Approximate values from a learned model for real and hypothetical materials (not first-principles results)

1L-MoSSe (Se side down) supported on Al (100) by ML-r2SCAN+rVV10 with HSE06 band edges (remark: this method failed a lab check) → n-SBH 0.85 eV
1L-WSSe (S side down) supported on Mg (0001) by ML-r2SCAN+rVV10 with HSE06 band edges (remark: this method failed a lab check) → n-SBH 0.34 eV